Estimates from a network trained on simulations for possibly hypothetical materials:

Bi3 Dy1 Ge3 Se9 in C2 by ML-r²SCAN+rVV10 shifted to the HSE06 gap → α<sub>dir</sub>(589 nm) 18 per μm
Cu1 Rh1 S2 in P6<sub>3</sub>/mmc by ML-r²SCAN shifted to the HSE06 gap → α<sub>dir</sub>(589 nm) 2 per μm
O3 Sr2 V1 in C2/c by ML-r²SCAN+U shifted to the HSE06 gap → α<sub>dir</sub>(589 nm) 0 per μm
C<sub>8</sub>H<sub>12</sub>Br<sub>2</sub>N<sub>5</sub>OW in P-1 by ML-r²SCAN+rVV10 shifted to the HSE06 gap → α<sub>dir</sub>(589 nm) 0 per μm
dimagnesium stannide (Mg<sub>2</sub>Sn) in Fm-3m by ML-r²SCAN shifted to the HSE06 gap → α<sub>dir</sub>(589 nm) 14 per μm
CsAg3Te2 in P-1 by ML-r²SCAN+rVV10 shifted to the HSE06 gap → α<sub>dir</sub>(589 nm) 9 per μm
C<sub>14</sub>H<sub>12</sub>CaN<sub>2</sub>O<sub>10</sub> in P-1 by ML-r²SCAN+rVV10 shifted to the HSE06 gap → α<sub>dir</sub>(589 nm) 0 per μm
Al2 Ba2 F11 Fr1 in I4/mmm by ML-r²SCAN shifted to the HSE06 gap → α<sub>dir</sub>(589 nm) 0 per μm